# Learned estimates of DFT results for known or invented materials (not calculations)

CoZn2Ga in Cmmm, orthorhombic, (131) face; ML-r2SCAN; work function 4.53 eV